Estimates for ideal, clean interfaces

compound  functional  remark  ideal work of separation [J/m2]
PdHg (101) [P4/mmm] on top of CuAl2 (101) [I4/mcm]  ML-predicted r²SCAN+rVV10  -  2.56
FePd (101) [P4/mmm] on top of YSi2 (101) [I4_1/amd]  ML-predicted r²SCAN+rVV10  -  2.91
MgAg (111) [Pm-3m] on top of Ge (111) [Fd-3m]  ML-predicted r²SCAN+rVV10  this method failed a lab check: work of separation  1.8
Pnma Pt2Ge3(100) on R-3m B6As(01-12)  ML-predicted r²SCAN+rVV10  this method failed a lab check: work of separation  2.63
Cr (100) [Im-3m] on top of ZrO2 (001) [P4_2/nmc]  ML-predicted r²SCAN+rVV10  this method failed a lab check: work of separation  1.63
Be(0001) on ZrN(110) (rock salt structure)  ML-predicted r²SCAN+rVV10  this method has passed no lab check, and failed one on pairs that react  2.73
TiAl (101) bonded to ζ-Fe2N-structured V2C (111)  ML-predicted r²SCAN+rVV10  this method has passed no lab check, and failed one on pairs that react  3.58
La2O3 (0001) [P-3m1] on top of InVO4 (010) [Cmcm]  ML-predicted r²SCAN+rVV10  -  0.85
GaPO4 (10-12) [P3_121] on top of ErAuSn (110) [F-43m]  ML-predicted r²SCAN+rVV10  -  2.15
ZrPtGe (001) [Pnma] on top of PtTe (0001) [R-3m]  ML-predicted r²SCAN+rVV10  -  1.52
WB (001) [I4_1/amd] on top of AlSb (110) [F-43m]  ML-predicted r²SCAN+rVV10  this method failed a lab check: work of separation  1.64
Mo2C (010) [Pbcn] on top of Ti3O (10-10) [P-31c]  ML-predicted r²SCAN+rVV10  -  5.94
Nb3S4 (11-20) [P6_3/m] on top of TiSe (10-10) [P6_3/mmc]  ML-predicted r²SCAN+rVV10  -  0.68
GaAs (110) [F-43m] on top of HgF2 (110) [Fm-3m]  ML-predicted r²SCAN+rVV10  -  1.95
NbRu (111) [P4/mmm] on top of RbDyS2 (10-11) [R-3m]  ML-predicted r²SCAN+rVV10  this method failed a lab check: work of separation  1.58
Sr (111) bonded to Ta-terminated TaN (0001) (tungsten carbide type)  ML-predicted r²SCAN+rVV10  this method has passed no lab check, and failed one on pairs that react  2.3